# Estimates from a network trained on simulations (not first-principles results)

ML-r2SCAN run on LiYb2OsO6 [No. 14] finished: effective mass (holes) = 5.2 m0
ML-r²SCAN+U run on Gd4Sc3Ta9Si4O32 [Cm] finished: effective mass (holes) = 3.8 m0
ML-r²SCAN+U run on NaBaVF6 [P312] finished: effective mass (holes) = 33 m0
ML-r2SCAN run on Ca11Ac6B4H52 [P21/m] finished: effective mass (holes) = 1.74 m0
ML-r²SCAN+U run on Zn2MnTaO6 [P21/c] finished: effective mass (holes) = 2.50 m0
ML-r2SCAN run on TlTaF6 [No. 148] finished: effective mass (holes) = 2.46 m0
ML-r²SCAN+rVV10 run on KYGeSe3 [No. 11] finished: effective mass (holes) = 0.97 m0
ML-r2SCAN run on Al2CS [P-4m2] finished: effective mass (holes) = 0.73 m0
ML-r²SCAN+rVV10 run on C7H6N4O [No. 2] finished: effective mass (holes) = 6.3 m0
ML-r2SCAN run on Rb2BaAs2O7 [No. 129] finished: effective mass (holes) = 5.0 m0
ML-r2SCAN run on Ge3Bi2BPb2S12 [No. 115] finished: effective mass (holes) = 2.25 m0
ML-r2SCAN run on LiP2 [No. 14] finished: effective mass (holes) = 0.70 m0